Throughout this document, values are a machine-learned model's estimates of what the named functional would produce, not calculations or measurements. Some random noise has been added.

ML-estimated r2SCAN+rVV10 predicts the relaxed adhesion energy (work per area to split the interface, minimized over which surface keeps the impurity) for Pd(111) on HfO2(110) (polar orthorhombic hafnia type) with 6.8 atoms/nm² of P trapped beneath the film (remark: this method failed a lab check: a work of adhesion's change between two substrates) to be about 1.1 J/m2.
Using ML-estimated r2SCAN+rVV10, we find that the relaxed film-substrate work of separation for CuAu(101) deposited over O impurities at 6.1e14 cm⁻² on TaN(110) (rock salt type) (remark: this method has passed no lab check, and failed one on pairs that react) is 0.57 J/m2.
The entry for Mn on Al's site next to Re on Al's site in theta-Al2O3 (C2/m) records the ML-estimated HSE06 binding energy for neutral defects (positive means attraction) as about 1.68 eV.
Our ML-estimated HSE06 estimate of the cluster binding energy (isolated neutral vacancy and dopants minus the neutral cluster) for a vacancy with one C and three Al on neighbouring lattice sites in Ge is 1.6 eV.
When a vacant site bordered by four Sb in substitutional positions in diamond cubic Si (remark: all defects neutral) is treated with ML-estimated HSE06, the cumulative binding energy is 6.20 eV.
The ML-estimated r2SCAN value of the energy of segregation (dopant at the optimal interface site minus dopant in the semiconductor) for Sn substituting for Si at the interface that Si(001) forms with a-TiO2 (remark: an idealized interface; a learned potential made the glass) is about -0.2 eV.
The interfacial work of separation that ML-estimated r2SCAN+rVV10 assigns to a film of Au(111) on α-MoB-structured WB(112) with S at an areal density of 11.3 nm^-2 at the interface (remark: this method has passed no lab check, and failed one on pairs that react) is 0.6 J/m2.
Method: ML-estimated HSE06; property: complex binding energy for neutral pair from neutral constituents (positive = bound); structure: the S_Se–Cu_i complex in zinc-blende SeZn; value: 0.84 eV.
ML-estimated HSE06 stepwise interstitial binding energy for a vacant site bordered by two Zn in substitutional positions in diamond cubic elemental silicon after capturing one Au atom in an interstitial position (remark: all defects neutral): 4.6 eV.
Our ML-estimated HSE06 estimate of the binding energy (positive if they attract) (between neutral defects) for a complex of substitutional Pt and substitutional Ca (PtSi–CaSi) in Si-I is about 1.73 eV.
In ML-estimated HSE06, the E_bind for neutral pair from neutral constituents (positive means attraction) associated with a titanium–antimony defect pair (Ti_i–Sb_Al) in alpha-Al2O3 is about 1.5 eV.
As for the Ag(111)/fluorite-structured NiSi2(111) interface with Ti at a dose of 1.2e15 cm^-2 (remark: not checked against measurements), the work of separation after relaxation with ML-estimated r2SCAN comes out at about 2.2 J/m2.
In the ML-estimated r2SCAN description of the vanadium interstitial at the interface that Si(001) forms with Ti3Au (remark: an idealized interface), the interface segregation energy is about -2.5 eV.
Evaluating the solute segregation energy (energy with the dopant at its preferred interface site less that with it in the semiconductor) for the Se-on-Ge substitution at the buried interface of Ca5Si3-covered Ge(111) (remark: an idealized interface) with ML-estimated r2SCAN gives -2.1 eV.
If you need the Eb (positive means attraction) for neutral defects for a zinc–aluminum defect pair (Zn(i)–Al(i)) in zinc-blende GaSb, ML-estimated HSE06 gives 0.9 eV.
For the work of separation after relaxation for the Ru(0001)/ZrO2(-111) (baddeleyite type) junction incorporating O at 0.43 monolayer coverage (remark: not checked against measurements), the ML-estimated r2SCAN value is 0.9 J/m2.
If ML-estimated r2SCAN is used for interstitial Mn at the interface between Sc and Ge(001) (remark: an idealized interface), the resulting bulk-to-interface segregation energy is -2.3 eV.
For a system consisting of Zn(0001) in contact with molybdenum disilicide-structured MoSi2(110) across an interface containing a sheet density of 1.4e15 H atoms per cm² (remark: this method has passed no lab check, and failed one on pairs that react), the ML-estimated r2SCAN+rVV10 interfacial work of separation (both surfaces relaxed, impurity retained by the one that binds it more strongly) is about 0.88 J/m2.
